None of the values below was calculated or measured; each is a machine-learned estimate of what the named method would yield. Some random noise has been added.

The table lists the ML-HSE06 pair binding strength (energy by which the neutral pair lies below its separate neutral constituents) for a pair of adjacent defects in β-Ga2O3 comprising an interstitial Mo atom and a single Cl interstitial as 2.7 eV.
In the case of a vacancy left by a missing Sr atom and Y occupying one Ti site in adjacent positions in the tetragonal SrTiO3 lattice, the binding energy (energy released when two neutral defects form a neutral pair) from ML-HSE06 is about -0.3 eV.
For Fe at a site normally held by Al and the N monovacancy on neighbouring sites in AlN (P63mc), we find the ML-HSE06 pair binding strength (energy by which the neutral pair lies below its separate neutral constituents) to be 1.5 eV.
For a system consisting of a complex of the Cr-on-W substitution and H at an interstitial site at nearest-neighbour separation in bulk 2H-WSe2, the ML-HSE06 neutral-state binding energy is about 1.1 eV.
Method: ML-HSE06; property: neutral binding energy (referenced to the two isolated neutral defects, positive if pairing is favoured); structure: the first-neighbour pair formed by Ta at an interstitial site and interstitial Zn in zinc-blende ZnSe; value: 0.9 eV.
